Surrogate-model predictions

Compound  Method  Remark  Interfacial work of separation [J/m²]
cubic C(110) on an AgGaTe2(110) substrate  ML-r2SCAN+rVV10  -  1.7
Fd-3m YIr2(111) on R-3m PtTe(0001)  ML-r2SCAN+rVV10  -  2.2
Cu(110) on a Sn(100) substrate  ML-r2SCAN+rVV10  -  2.3
RuTe2(100) on a MgO(100) substrate  ML-r2SCAN+rVV10  -  0.4
Ag(110) on a CoO(100) substrate  ML-r2SCAN+rVV10  this method failed a lab check: work of separation  1.2
P63/mmc ZrNi3(10-10) on R-3 TiNb3O6(10-11)  ML-r2SCAN+rVV10  this method failed a lab check: work of separation  1.7
Sm(0001) on a Bi2Te3(0001) substrate  ML-r2SCAN+rVV10  this method failed a lab check: work of separation  1.6
YGa2(10-11) on a ZnAs(010) substrate  ML-r2SCAN+rVV10  this method failed a lab check: work of separation  1.5
Co3O4(100) on a Ba2NF(10-14) substrate  ML-r2SCAN+rVV10  -  2.6
MnPt(110) on a TiIr3(110) substrate  ML-r2SCAN+rVV10  -  4.6
Cs2HgO2(001) on a c-BN(110) substrate  ML-r2SCAN+rVV10  -  0.4
MnO2(110) on a Ba2BiSbO6(11-20) substrate  ML-r2SCAN+rVV10  -  1.4
Im-3m Ta(110) on P42/mnm IrO2(110)  ML-r2SCAN+rVV10  -  5.1
BaCu2S2(101) on a RbHoS2(0001) substrate  ML-r2SCAN+rVV10  -  0.6
P63/mmc Ru2B3(10-10) on F-43m CdSe(110)  ML-r2SCAN+rVV10  this method failed a lab check: work of separation  1.4
HoMg(100) on a Sc4C3(110) substrate  ML-r2SCAN+rVV10  this method failed a lab check: work of separation  2.5
ZrTe5(010) on a Ti3AlC2(0001) substrate  ML-r2SCAN+rVV10  -  2.4
R-3m Bi4Se3(0001) on R-3m LaCuO2(11-20)  ML-r2SCAN+rVV10  this method failed a lab check: work of separation  0.5
Pm-3m NdB6(111) on Pnnm Pd2B(101)  ML-r2SCAN+rVV10  -  2.2
Im-3m K(100) on P63/mmc Lu(10-10)  ML-r2SCAN+rVV10  -  0.7
YCuS2(100) on a KCuO2(110) substrate  ML-r2SCAN+rVV10  -  0.9
Li3Sb(111) on a RuAl2(001) substrate  ML-r2SCAN+rVV10  -  1.1
P63/mmc Be(0001) on Pm-3m SrTiO3(100)  ML-r2SCAN+rVV10  this method failed a lab check: work of separation  1.3
TiRe(100) on an InTe(100) substrate  ML-r2SCAN+rVV10  -  2.9
Ba(110) on IrO2(100) (rutile structure)  ML-r2SCAN+rVV10  this method has passed no lab check, and failed one on pairs that react  3.5
R-3m Bi(01-15) on I4/mmm Bi2O2Te(103)  ML-r2SCAN+rVV10  this method failed a lab check: work of separation  0.5
PtTe(0001) on a Ti6O(10-10) substrate  ML-r2SCAN+rVV10  -  2.7
Li2S(110) on a CaO(100) substrate  ML-r2SCAN+rVV10  -  0.5
CaHBr(001) on a MnO2(100) substrate  ML-r2SCAN+rVV10  -  0.3
Pm-3m VRh3(100) on I-42d CuGaSe2(110)  ML-r2SCAN+rVV10  this method failed a lab check: work of separation  2.5
TiSi(001) on a Sb2Te(0001) substrate  ML-r2SCAN+rVV10  -  1
Pmmm KAuO2(010) on Fm-3m MgO(100)  ML-r2SCAN+rVV10  -  0.2